| compound | symmetry | method | bulk modulus [GPa] |
|---|---|---|---|
| SrGaGe3 | R-3m | ML-r2SCAN+rVV10 | 57 |
| Th<sub>5</sub>Zr<sub>15</sub>Ge<sub>3</sub>Sb<sub>9</sub>P<sub>4</sub> | P6<sub>3</sub>/mcm, hexagonal | ML-r2SCAN | 116 |
| Gd-Y-Ag-Sn compound GdYAg<sub>2</sub>Sn<sub>3</sub> | Pm, monoclinic | ML-r2SCAN | 71 |
| Y-Ir-In compound YIrIn<sub>5</sub> | P4/mmm, tetragonal | ML-r2SCAN | 83 |
| Ba<sub>4</sub>Sr<sub>2</sub>Sn<sub>2</sub>P<sub>2</sub>S<sub>5</sub> | P-1, triclinic | ML-r2SCAN+rVV10 | 42 |
| Rb<sub>3</sub>Y<sub>7</sub>S<sub>12</sub> (rubidium yttrium sulfide) | P4<sub>1</sub>2<sub>1</sub>2, tetragonal | ML-r2SCAN+rVV10 | 53 |
| CaMg<sub>2</sub>Al<sub>12</sub>Ni<sub>3</sub>O<sub>24</sub> | R3m, rhombohedral | ML-r2SCAN+U | 194 |
| Cu14VO16 | P-1 | ML-r2SCAN+U+rVV10 | 126 |
| Ta<sub>2</sub>WB<sub>2</sub> (tantalum tungsten boride) | P4/mbm, tetragonal | ML-r2SCAN | 310 |
| CsThS<sub>3</sub> (cesium thorium sulfide) | C2/m, monoclinic | ML-r2SCAN+rVV10 | 30 |
| Sr<sub>23</sub>MgNi<sub>24</sub>O<sub>72</sub> (strontium magnesium nickel oxide) | Cm, monoclinic | ML-r2SCAN+U+rVV10 | 95 |
| Ca<sub>3</sub>MgTe<sub>4</sub> (calcium magnesium telluride) | R-3m, rhombohedral | ML-r2SCAN+rVV10 | 44 |
| NiMn<sub>8</sub>Te<sub>8</sub> (nickel manganese telluride) | Cmm2, orthorhombic | ML-r2SCAN | 24 |
| Co<sub>4</sub>NiSi<sub>5</sub> (cobalt nickel silicide) | P4/mmm, tetragonal | ML-r2SCAN | 232 |
| Sr<sub>3</sub>Y<sub>9</sub>Sb<sub>3</sub>Ir<sub>2</sub>Se | P2/m, monoclinic | ML-r2SCAN+rVV10 | 48 |
| MnAu<sub>4</sub>P<sub>4</sub> (manganese gold phosphide) | P1, triclinic | ML-r2SCAN | 76 |
| Sc6MoO12 | R3 | ML-r2SCAN | 176 |
| V6PSi | Pm-3 | ML-r2SCAN | 217 |
| Li<sub>2</sub>YGa<sub>2</sub>Zr<sub>2</sub>N<sub>6</sub>H | Cm, monoclinic | ML-r2SCAN | 142 |
| Ti<sub>8</sub>RuC<sub>4</sub>N<sub>4</sub> | F-43m, cubic | ML-r2SCAN+rVV10 | 286 |
| Ir<sub>2</sub>SiO<sub>7</sub> | C2/c, monoclinic | ML-r2SCAN | 205 |
| MgZnAl<sub>4</sub>O<sub>8</sub> (magnesium zinc aluminum oxide) | Pmma, orthorhombic | ML-r2SCAN | 209 |
| Ni-Cd compound Ni<sub>7</sub>Cd | Fm-3m, cubic | ML-PBEsol | 196 |
| Fe8IrS8 | Fmmm | ML-r2SCAN | 71 |